Estimated by a model fitted to DFT

| formula | space group | system | method | remark | ε(+2/+1) − E_V [eV] |
|---|---|---|---|---|---|
| zinc-blende GaP | F-43m | molybdenum on the gallium site paired with silicon on the gallium site | ML-predicted HSE06 | shallow levels aren't counted | 0.82 |